Calculated results with some random noise added

| formula | space group | system | functional | remark | result |
|---|---|---|---|---|---|
| 4H-SiC | - | one O atom in an interstitial position paired with S at a site normally held by C at nearest-neighbour distance | approximate HSE06 | S_C–O_i(+2) is lower with its parts further apart | transition level above valence band (+2/0) 1.87 eV |
| cubic diamond (C) | - | one C atom in an interstitial position in the first coordination shell of substitutional Al on the C site | approximate HSE06 | Al_C–C_i(+3) has rearranged away from the named sites; Al_C–C_i(+3) may not be converged; Al_C–C_i(+2) has rearranged away from the named sites | transition level above valence band (+3/+2) 0.96 eV |
| monoclinic HfO2 | - | first-neighbour pair formed by F on the O sublattice and an empty O lattice site | approximate HSE06 | - | -1/-2 ionization level above the VBM 5.86 eV |
| rutile SnO2 | P42/mnm | Ga on Sn's site next to N on O's site | approximate HSE06 | Ga_Sn–N_O(+3) has rearranged away from the named sites | (+3/-1) level measured from the valence band maximum 1.78 eV |
| bixbyite In2O3 | - | Ga on In's site next to Si on In's site | approximate HSE06 | - | +2/+1 charge-state transition energy above the VBM 0.57 eV |
| wurtzite GaN | - | complex of zinc substituting for gallium and a missing gallium atom | approximate HSE06 | Zn_Ga–v_Ga can rearrange into a lower defect | -1/-2 level relative to the VBM 1.37 eV |
| m-ZrO2 | - | nearest-neighbor pair of La substituting for Zr and F substituting for O | approximate HSE06 | the host may rearrange around F_O–La_Zr(+2) | +2/+1 level, VBM-referenced 0.19 eV |
| β-Ga2O3 | - | Sn on Ga's site next to interstitial O | approximate HSE06 | Sn_Ga–O_i(+1) is lower with its parts further apart | thermodynamic +1/-1 level above the valence band 2.68 eV |
| zinc-blende ZnTe | - | nearest-neighbor pair of a V_Zn vacancy and P replacing a Te atom | approximate HSE06 | P_Te–v_Zn can rearrange into a lower defect | -1/-2 level, VBM-referenced 0.56 eV |
| bulk hexagonal BN | - | C_B substitutional defect paired with the N_B substitutional defect at nearest-neighbour distance | approximate HSE06 | some electrons of C_B–N_B(-2) may be the host's own | ε(-1/-2) above the valence band maximum 5.3 eV |
| tetragonal SrTiO3 | - | F_O substitutional defect immediately neighbouring Mg on the Ti sublattice | approximate HSE06 | sensitive to the host's soft mode; the perfect host can distort, which the reference lacks; the host may rearrange around F_O–Mg_Ti(+1) | thermodynamic charge transition level (+1/-1) from the valence band 1 eV |
| bulk 2H-MoS2 | - | substitutional Ta on the Mo site and the V_Mo defect side by side | approximate HSE06 | Ta_Mo–v_Mo(-3) may not be converged | location of ε(-2/-3) above the valence band edge 1.15 eV |
| hexagonal La2O3 | - | H at an interstitial site next to a single Zr atom replacing La | approximate HSE06 | - | E(0/-2) − E_VBM 4.63 eV |
| β-Si3N4 | - | P on Si's site | approximate HSE06 | some electrons of P_Si(-3) may be the host's own | energy of the -1/-3 transition above the valence band top 5.01 eV |
| zinc-blende BAs | - | As at a site normally held by B as a nearest neighbour of the Be_B substitutional defect | approximate HSE06 | - | thermodynamic charge transition level (+1/0) from the valence band 0.6 eV |
| alpha-quartz SiO2 | P3221 | complex of B on the Si sublattice and an extra Na atom between lattice sites at nearest-neighbour separation | approximate HSE06 | - | transition level above valence band (+1/0) 0.61 eV |
| α-Al2O3 | - | nearest-neighbour configuration of Ti on the Al sublattice and a single Ca atom replacing Al | approximate HSE06 | - | position of the +2/+1 level above the VBM 0.26 eV |
| orthorhombic Si2N2O | - | single O vacancy as a nearest neighbour of C substituting for N | approximate HSE06 | at or just beyond a band edge in HSE06 | ε(-2/-3) − E_V 6.77 eV |
| tungstenite (WS2) | P63/mmc | nitrogen replacing a sulfur atom next to a missing tungsten atom | approximate HSE06 | N_S–v_W(-3) may not be converged | thermodynamic charge transition level (-2/-3) from the valence band 1.34 eV |